Task: estimate the ML-DFT-r2SCAN result for Mo3VS8 (space group P3m1, No. 156).
Answer: formation energy -0.95 eV/atom

Task: estimate the ML-DFT-r2SCAN result for CsXeF7 (space group P213).
Answer: formation energy -1.32 eV/atom

Task: estimate the ML-DFT-r2SCAN result for Ti3CaBa2O9 (space group Cmm2, No. 35).
Answer: formation energy -3.42 eV/atom

Task: estimate the ML-DFT-r2SCAN result for Rh3Sn2Ni4U4Gd5 (space group Cm, No. 8).
Answer: formation energy -0.53 eV/atom

Q: What does ML-HSEsol give for MgVC2O6 (space group R-3, No. 148)?
A: The formation energy is -2.09 eV/atom.

Q: What does ML-DFT-r2SCAN give for Pd16CdSi15 (space group Immm)?
A: The formation energy is -0.47 eV/atom.

Q: What does ML-DFT-PBEsol give for Sn2ZnAgBa (space group I-4m2, No. 119)?
A: The formation energy is -0.40 eV/atom.

Task: estimate the ML-DFT-r2SCAN result for InGaSrS4 (space group Fddd, No. 70).
Answer: formation energy -1.31 eV/atom

Q: What does ML-r2SCAN+rVV10 give for Cs2GeSe3 (space group C2/m, No. 12)?
A: The formation energy is -1.05 eV/atom.

Task: estimate the ML-r2SCAN+rVV10 result for FeIr4 (space group I4/m).
Answer: formation energy -0.07 eV/atom

Q: What does ML-r2SCAN+rVV10 give for Ba20Sb3P6Rh3N5 (space group R-3m, No. 166)?
A: The formation energy is -1.05 eV/atom.

Q: What does ML-r2SCAN+rVV10 give for AgMnCa2K2Cs3Sb4 (space group R-3m, No. 166)?
A: The formation energy is -0.71 eV/atom.